ML estimates for known or invented materials.

Crystal, Symmetry, Case, Theory, Remark, Result
Li2InGaS4, I-4, Li on In's site, ML-r2SCAN with HSE06 band edges, further charges may be stable, (0/1−) defect level above the top of the valence band 1.18 eV
Zr2Ga, "P-62c, No. 190", -, ML-DFT (r2SCAN), -, incompressibility 111 GPa
Mg2Be3CdSn6Sb12, "I-4, No. 82", -, ML-DD-RSH-CAM with spin-orbit coupling, -, estimated energy gap 0.56 eV
"a-Te-W-As (41 at.% W and 17 at.% As, balance Te)", -, -, ML-r2SCAN with HSE06's shift, a learned potential made the glass; this method failed a lab check, estimated Tauc band gap 1.52 eV
Y3Te2Se, I4/mmm, -, ML-r2SCAN+rVV10, -, E_f -1.67 eV per atom
K(110)/Li2O(110) interface, -, -, ML-r2SCAN+rVV10, this method failed a lab check, ideal work of separation 0.32 J/m²
GeS4, "P1, No. 1", -, ML-r2SCAN+rVV10, -, electron band mass 1.12 m_e
Ti2Sn3O10, Cmm2, Sc on O's site, "an ML model of the study of a defect (r2SCAN, against HSE06's band edges)", further charges may be stable, E_f(defect) at EF = (EV + EC)/2 for the most favorable chemical potentials 1.40 eV
Ti3CuIn, "C2/m, No. 12", -, ML-DFT (r2SCAN), -, modulus of rigidity 51 GPa
Re(0001)/Ca-terminated CaTiO3(010) interface, -, -, ML-r2SCAN+rVV10 with HSE06 band edges, -, Schottky barrier Φn 0.72 eV
TiSn, "Fm-3m, No. 225", "interstitial Sn (Sn_i) diffusion, path: the easiest", ML-r2SCAN on a learned potential's paths, -, migration barrier Em 0.22 eV
Ti7NbAlC6, "R-3m, No. 166", "neutral vacancy on the C sublattice, carbon-rich environment", ML-DFT (r2SCAN), -, formation energy 1.69 eV